A fitted model's guesses for possibly hypothetical materials (not simulated directly)

compound; symmetry; theory; CBM effective mass [m0]
SnVO3(PO4); No. 2; ML-r²SCAN+rVV10; 7